Machine-learning estimates, not calculations

## ferroelectric orthorhombic HfO2, vacancy of O next to interstitial N
estimated HSE06 results
binding energy (positive if they attract) (v_O(+2) + N_i(-1) → v_O–N_i(+1)): 2.09 eV

## 4H-SiC, nearest-neighbour pair of the Al_C substitutional defect and one In atom in place of a host C atom
ML-estimated HSE06 results
Fermi-level-dependent binding energy at the valence band's top: 0.51 eV

## α-Al2O3 [R-3c], substitutional Be on the Al site and Cl substituting for O side by side
estimated HSE06 results
binding energy of the neutral pair: 8.47 eV